- monoclinic MnFe3Nb8O24 (P2), Mn vacancy (V_Mn) diffusion, ion charge: 2, path: the easiest: ML-r²SCAN+U on a learned potential's paths migration barrier 1.8 eV
- hexagonal Ga2AsTe2 (P6_3/mmc), Ga vacancy (V_Ga) diffusion, path: the easiest: ML-r²SCAN+rVV10 on a learned potential's paths migration barrier 1.1 eV